Machine-learning estimates, not calculations

According to ML-estimated HSE, Si on Ga's site next to interstitial vanadium (V, which isn't a vacancy) in wurtzite GaN (P63mc) (remark: shallow levels aren't counted) has a (2+/3+) triple donor level above the valence band of 1.56 eV.

According to estimated HSE06, the Ag_Si-Ge_Si pair in c-Si has a charge-neutral pair binding energy of 0.11 eV.

At the ML-predicted HSE06 level, the nearest-neighbour pair of Nb at a site normally held by Mo and one Nb atom in place of a host Mo atom in 2H-MoS2 (P63/mmc) shows a E_B (neutral) of -0.53 eV.

At the surrogate HSE06 level, the nearest-neighbour configuration of the V_Hf defect and one Li atom in an interstitial position in HfZrO4 (Pc) (an ordered alloy) shows a neutral complex dissociation energy of 5.67 eV.

According to surrogate r2SCAN, mobile interstitial Re, q = -1 in SiGe, ordered as zinc blende (the real alloy is random) has a migration barrier of 1.31 eV.

At the estimated HSE06 level, the Al_O-Na_Al pair in α-Al2O3 shows a E_B (neutral) of 8.2 eV.

At the ML-estimated HSE06 level, N on C's site next to interstitial K in diamond (remark: shallow levels aren't counted) shows a transition level above valence band (+2/+1) of 1.53 eV.

At the ML-estimated r2SCAN level, P on interstitial sites [-1] in bixbyite In2O3 shows a kinetic barrier to long-range diffusion of 1.7 eV.